# Output of a DFT surrogate (not simulated directly)

Zn<sub>3</sub>(VO)<sub>2</sub>(SbO<sub>4</sub>)<sub>4</sub> (space group Fmm2); ML-r2SCAN meta-GGA; integrated intensity of the strongest infrared absorption band 4715 km/mol
Na<sub>3</sub>AlN<sub>2</sub> (space group P2<sub>1</sub>/c); ML-r2SCAN meta-GGA; integrated intensity of the strongest infrared absorption band 699 km/mol
Ac<sub>4</sub>N<sub>2</sub>S<sub>3</sub> (space group Pnnm); ML-r2SCAN meta-GGA; integrated intensity of the strongest infrared absorption band 2433 km/mol
Rb<sub>5</sub>Ag<sub>6</sub>B<sub>11</sub>O<sub>22</sub> (space group C2); ML-r2SCAN meta-GGA; integrated intensity of the strongest infrared absorption band 4531 km/mol
MgLa<sub>4</sub>Al<sub>4</sub>TiO<sub>15</sub> (space group Cmmm); ML-r2SCAN meta-GGA; integrated intensity of the strongest infrared absorption band 3561 km/mol
Sr7H12Cl2 (space group P-6); ML-r2SCAN meta-GGA; integrated intensity of the strongest infrared absorption band 9389 km/mol
BaLa<sub>7</sub>Mn<sub>8</sub>Zn<sub>7</sub>Sn<sub>7</sub>O<sub>46</sub> (space group P-1); ML-r2SCAN+U and HSE06; integrated intensity of the strongest infrared absorption band 3567 km/mol
Cs<sub>6</sub>Tl<sub>4</sub>V<sub>2</sub>Sn<sub>3</sub>O<sub>17</sub> (space group P1); ML-r2SCAN meta-GGA; integrated intensity of the strongest infrared absorption band 2599 km/mol
Zn3CoAl8O16 (space group P-4m2); ML-r2SCAN+U and HSE06; integrated intensity of the strongest infrared absorption band 6422 km/mol
Ba<sub>5</sub>As<sub>3</sub>F (space group I4/mcm); ML-r2SCAN+rVV10 and r2SCAN; integrated intensity of the strongest infrared absorption band 735 km/mol
Ag<sub>2</sub>Al<sub>2</sub>SeS<sub>3</sub> (space group C2); ML-r2SCAN meta-GGA; integrated intensity of the strongest infrared absorption band 710 km/mol
LiCdN (space group F-43m); ML-r2SCAN meta-GGA; integrated intensity of the strongest infrared absorption band 1856 km/mol
Cs<sub>2</sub>Co(SeO<sub>3</sub>)<sub>2</sub> (space group C2/m); ML-r2SCAN+U and HSE06; integrated intensity of the strongest infrared absorption band 1778 km/mol
C<sub>14</sub>H<sub>8</sub>CuF<sub>4</sub>N<sub>4</sub>O<sub>4</sub> (space group P-1); ML-r2SCAN+rVV10 and HSE06; integrated intensity of the strongest infrared absorption band 3591 km/mol
KCo2RhCl8 (space group R-3); ML-r2SCAN+U+rVV10 and HSE06; integrated intensity of the strongest infrared absorption band 561 km/mol
PaSnRuAuO<sub>8</sub> (space group I4<sub>1</sub>md); ML-r2SCAN+U and HSE06; integrated intensity of the strongest infrared absorption band 4420 km/mol
BaSr<sub>2</sub>Mg<sub>3</sub>Cu<sub>3</sub>F<sub>18</sub> (space group C2); ML-r2SCAN+U and HSE06; integrated intensity of the strongest infrared absorption band 726 km/mol
ScSe2 (space group C2/m); ML-r2SCAN+rVV10 and r2SCAN; integrated intensity of the strongest infrared absorption band 481 km/mol
Sc<sub>5</sub>Ge<sub>9</sub>As<sub>7</sub>Se<sub>18</sub>S<sub>6</sub> (space group P-1); ML-r2SCAN meta-GGA; integrated intensity of the strongest infrared absorption band 1261 km/mol
ZnTlGaTeS3 (space group P1); ML-r2SCAN+rVV10 and r2SCAN; integrated intensity of the strongest infrared absorption band 413 km/mol
Cd<sub>2</sub>Bi<sub>4</sub>Sb<sub>2</sub>O<sub>13</sub> (space group P1); ML-r2SCAN meta-GGA; integrated intensity of the strongest infrared absorption band 1675 km/mol
Ag<sub>3</sub>NbO<sub>4</sub> (space group R3c); ML-r2SCAN meta-GGA; integrated intensity of the strongest infrared absorption band 2000 km/mol
C<sub>2</sub>Se<sub>3</sub>O<sub>12</sub> (space group P2<sub>1</sub>/c); ML-r2SCAN+rVV10 and r2SCAN; integrated intensity of the strongest infrared absorption band 3215 km/mol
Y<sub>5</sub>Ni<sub>2</sub>O<sub>12</sub> (space group P1); ML-r2SCAN+U and HSE06; integrated intensity of the strongest infrared absorption band 1738 km/mol